Estimates for ideal, clean interfaces

- CoAl(110) on C(001) (diamond structure): ML-predicted r2SCAN+rVV10 (remark: this method failed its lab check) work of separation 3.11 J/m²
- tetragonal YSi2(001) covered by tetragonal Mo2B(211): ML-predicted r2SCAN+rVV10 work of separation 3.57 J/m²